an ML model of a learned potential predicts that glassy Si19.4La17.9O57.1N5.6 has a dens. of 4.58 g/cm^3.